Learned estimates of DFT results for possibly hypothetical materials.

Sr2EuTaO6 (R-3) was studied in ML-r²SCAN, where its vibrational free energy (50 K) equals 52.3 meV/atom.
monoclinic Sr3CaO4 (P2/c) was studied in ML-r²SCAN+U, where its vibrational free energy (50 K) equals 43.7 meV/atom.